{"formula": "a-Al0.62Zr0.17Ti0.12Bi0.09O1.645", "xc": "ML-r2SCAN+rVV10", "remark": "a learned potential made the glass", "Young's modulus [GPa]": 134}
{"formula": "a-HfZrAlOxNy (Hf:Zr:Al = 50:34:16, O:N = 64:36)", "xc": "ML-r2SCAN+rVV10", "remark": "a learned potential made the glass", "Young's modulus [GPa]": 157}
{"formula": "C7H12NO5P", "sg": "P-1", "xc": "ML-r2SCAN+rVV10", "valence-band hole effective mass [m_e]": 11.0}
{"formula": "orthorhombic SrH2(100) deposited on rhombohedral LaCuO2(01-12)", "xc": "ML-r2SCAN+rVV10 with HSE06 band edges", "barrier height for holes going from the film to the substrate [eV]": 0.07}
{"formula": "MgGeAsP", "sg": "I212121", "xc": "ML-r²SCAN", "electronic dielectric constant": 9.0}
{"formula": "amorphous Al59Si17Y13Sc11 oxide", "xc": "ML-r²SCAN", "remark": "a learned potential made the glass", "per-atom formation energy [eV per atom]": -3.25}
{"formula": "K4In9B3S20", "sg": "Pm", "xc": "ML-r2SCAN+rVV10", "valence-band hole effective mass [m_e]": 3.3}
{"formula": "La3Mn2N3O14", "sg": "R-3m", "case": "(01-12) surface, from the bulk band edges", "xc": "ML-HSE", "ionization energy [eV]": 6.68}
{"formula": "Ti2N contact on diamond(100)", "xc": "ML-r2SCAN with HSE06 band edges", "remark": "this method failed a lab check", "φ_Bn [eV]": 4.05}
{"formula": "Sc2B2C", "sg": "R-3m", "case": "(0001)-oriented surface", "xc": "ML-r²SCAN", "r²SCAN ΔE_ads(H) [eV]": -1.36}
{"formula": "MgMnCr4Se8", "sg": "F-43m", "xc": "ML-r2SCAN+rVV10 and HSE06", "electronic dielectric constant": 8.4}
{"formula": "Al4P2O11", "sg": "P321", "xc": "ML-HSE", "estimated band-gap energy [eV]": 6.90}
{"formula": "In3AlO6", "sg": "R-3", "case": "H_i, growth conditions most conducive to defect formation", "xc": "ML-r2SCAN with HSE06 band edges", "remark": "further charges may be stable", "E_form (E_F at midgap) [eV]": 0.08}
{"formula": "RbV2O6", "sg": "Amm2", "xc": "ML-HSE", "estimated band-gap energy [eV]": 2.63}
{"formula": "CsSmSiO4", "sg": "P212121", "case": "v_Cs", "xc": "ML-DD-RSH-CAM", "remark": "further charges may be stable; 4f levels left out", "acceptor level (-/0) above E_v [eV]": 2.15}
{"formula": "Sn9N10", "sg": "Cmmm", "xc": "ML-r²SCAN", "formation energy per atom [eV per atom]": 0.17}
{"formula": "P-3m1 Ta2C(0001) on Cmc21 Ag2GeS3(010)", "xc": "ML-r2SCAN+rVV10 with HSE06 band edges", "remark": "this method failed a lab check", "φ_Bn [eV]": 0.42}
{"formula": "Ca4Ge6Te3S9", "sg": "P63/m", "xc": "ML-r2SCAN+rVV10", "B_0 [GPa]": 31.2}
{"formula": "AgBr", "sg": "F-43m", "xc": "ML-r2SCAN and r2SCAN+rVV10", "electronic dielectric constant": 4.02}
{"formula": "LaZn6BiPd3", "sg": "R3", "xc": "ML-r²SCAN", "estimated band-gap energy [eV]": 0.00}
{"formula": "K3TiInF11", "sg": "P1", "xc": "ML-r²SCAN", "electronic dielectric constant": 2.19}
{"formula": "RaRu7Hf9", "sg": "P4/mmm", "xc": "ML-r²SCAN", "B_0 [GPa]": 96}
{"formula": "a-S76Sb11Se6Si7", "xc": "an ML model of a learned potential", "density ρ [g/cm^3]": 2.61}
{"formula": "Ac2Mn2NiN2", "sg": "Cmcm", "xc": "ML-r²SCAN", "shear modulus [GPa]": 51}
{"formula": "MgAs2F12", "sg": "C2", "xc": "ML-r2SCAN and r2SCAN+rVV10", "electronic dielectric constant": 2.01}
{"formula": "CoGa7(BF4)8", "sg": "P1", "xc": "ML-r²SCAN", "shear modulus [GPa]": 4.76}
{"formula": "SrAlF5", "sg": "P21/c", "xc": "ML-r²SCAN", "B_0 [GPa]": 67}
{"formula": "Rh2HfBi", "sg": "P-6m2", "case": "(10-10)-oriented surface", "xc": "ML-BEEF-vdW, on RPBE's structures", "OOH adsorption energy (BEEF-vdW) [eV]": 2.79}
{"formula": "orthorhombic NiGe(001)/orthorhombic NiSi(111)", "xc": "ML-r2SCAN+rVV10", "remark": "this method failed a lab check", "work of separation W_sep [J/m^2]": 2.98}
{"formula": "LaLuO3/KTa0.75Sb0.25O3 heterojunction (substrate: Ba0.5Pb0.5TiO3(001))", "xc": "an ML model of a dielectric-dependent hybrid + spin-orbit coupling", "remark": "this method failed a lab check", "barrier height for holes going from the first layer to the second layer [eV]": 0.78}
{"formula": "Ra3MgNb2O9", "sg": "P-3m1", "case": "O vacancy", "xc": "ML-HSE", "remark": "further charges may be stable", "donor level (0/+) above E_v [eV]": 3.97}
{"formula": "Li4TiNb", "sg": "C2/m", "xc": "ML-r²SCAN", "plasma frequency ω_p [eV]": 3.06}